compound & theory & remark & ε$_{s}$ \\
\hline
a-Ge$_{47}$Te$_{14}$Se$_{39}$ (at.%) & ML-r2SCAN & a learned potential made the glass & 22 \\
a-SiO$_{2}$–ZrO$_{2}$ (51 mol% SiO$_{2}$, 49 mol% ZrO$_{2}$) & ML-r2SCAN & a learned potential made the glass & 10 \\
amorphous In75Y14Sn11 oxide & ML-r2SCAN & a learned potential made the glass & 16 \\
a-La$_{2}$O$_{3}$–Y$_{2}$O$_{3}$ (83 mol% La$_{2}$O$_{3}$, 17 mol% Y$_{2}$O$_{3}$) & ML-r2SCAN & a learned potential made the glass & 25 \\
a-(SiO$_{2}$)$_{0.87}$(SrO)$_{0.13}$ & ML-r2SCAN & a learned potential made the glass & 5.2 \\
a-(ZnO)$_{0.36}$(GeO$_{2}$)$_{0.34}$(SnO$_{2}$)$_{0.3}$ & ML-r2SCAN & a learned potential made the glass & 12 \\
amorphous Ti47La29Ta15Ge9 oxide & ML-r2SCAN & a learned potential made the glass & 23 \\
a-Ge$_{29}$As$_{23}$Te$_{48}$ (at.%) & ML-r2SCAN & a learned potential made the glass & 22 \\
a-(Ta$_{2}$O$_{5}$)$_{0.46}$(PbO)$_{0.307}$(TiO$_{2}$)$_{0.234}$ & ML-r2SCAN & a learned potential made the glass & 22 \\
amorphous Zr43Hf32Al25 oxide & ML-r2SCAN & a learned potential made the glass & 19 \\
a-(Y$_{2}$O$_{3}$)$_{0.399}$(ZrO$_{2}$)$_{0.601}$ & ML-r2SCAN & a learned potential made the glass & 21 \\
a-Zn$_{4}$Te$_{20}$Se$_{76}$ (at.%) & ML-r2SCAN & a learned potential made the glass & 15 \\
a-(ZnO)$_{0.5}$(SiO$_{2}$)$_{0.436}$(Y$_{2}$O$_{3}$)$_{0.064}$ & ML-r2SCAN & a learned potential made the glass & 9 \\
amorphous Si79Se13B8 oxide & ML-r2SCAN & a learned potential made the glass & 4.0 \\
a-(CaO)$_{0.68}$(SiO$_{2}$)$_{0.32}$ & ML-r2SCAN & a learned potential made the glass & 11 \\
a-(MgO)$_{0.74}$(SnO$_{2}$)$_{0.19}$(HfO$_{2}$)$_{0.07}$ & ML-r2SCAN & a learned potential made the glass & 12 \\
amorphous Ti69Nb18Sr13 oxide & ML-r2SCAN & a learned potential made the glass & 27 \\
amorphous Si61P33Al6 oxide & ML-r2SCAN & a learned potential made the glass & 4.2 \\
amorphous Ni62La38 oxynitride with 36% N & ML-r2SCAN & a learned potential made the glass & 21 \\
a-(ZrO$_{2}$)$_{0.586}$(Al$_{2}$O$_{3}$)$_{0.149}$(SiO$_{2}$)$_{0.264}$ & ML-r2SCAN & a learned potential made the glass & 14 \\
amorphous Se90La10 oxide & ML-r2SCAN & a learned potential made the glass & 10 \\
a-In$_{18}$B$_{23}$Se$_{59}$ (at.%) & ML-r2SCAN & a learned potential made the glass & 12 \\
a-Se$_{90}$Ge$_{10}$ & ML-r2SCAN & a learned potential made the glass & 8 \\
amorphous Si71Zr29 oxynitride with 45% N & ML-r2SCAN & a learned potential made the glass & 11 \\